Learned estimates of DFT results for real and hypothetical materials (not first-principles results)

[ML-r²SCAN] MgCu2O3 (space group Immm), (130) surface: valence band maximum below the vacuum level = 4.7 eV
[ML-r2SCAN+rVV10] tetragonal As3F7(0 0 1) (space group I4/mmm): valence band maximum below the vacuum level = 7.5 eV